Surrogate-model predictions

ML-predicted HSE06 run on wurtzite GaN, 1NN complex of interstitial Cu with one O atom in place of a host N atom finished: binding energy (positive if they attract) (O_N(+1) + Cu_i(-1) → O_N–Cu_i(0)) = 1.09 eV